Learned estimates of DFT results (not calculations):

ML-r2SCAN on a learned potential's paths predicts that migration of the sulfur interstitial in Li3Bi2PuS6 [C2/m] (path: the easiest) has a migration barrier of 0.64 eV.
ML-HSE06 on a learned potential's paths gives O migration by the vacancy mechanism in AcInO3 [Pna21] (charge: -2, path: the easiest) a migration barrier of 0.44 eV.
ML-r2SCAN on a learned potential's paths predicts that vacancy-mediated selenium self-diffusion in MnTa3Se6 [P6_3/mcm] (path: the easiest) has a migration barrier of 1.90 eV.
ML-r2SCAN on a learned potential's paths predicts that Sr migration by the vacancy mechanism in Sr5Si8O21 [C2/c] (charge: 2, path: the easiest) has a migration barrier of 1.64 eV.
ML-HSE06 on a learned potential's paths predicts that vacancy-mediated oxygen self-diffusion in YTaO4 [Pbcn] (ion charge: -2, path: the easiest) has a migration barrier of 0.79 eV.
ML-r2SCAN on a learned potential's paths predicts that vacancy-mediated oxygen self-diffusion in K2Li2Ag2SnO5 [C2/c] (ion charge: 2, path: the easiest) has a migration barrier of 0.81 eV.
ML-HSE06 on a learned potential's paths predicts that Cu migration by the vacancy mechanism in Cu3TaTeS3 [R3m] (charge: 1, path: the easiest) has a migration barrier of 0.97 eV.
ML-HSE06 on a learned potential's paths predicts that vacancy-mediated indium self-diffusion in Ti3Al2InO9 [Pnnm] (ion charge: 2, path: the easiest) has a migration barrier of 1.40 eV.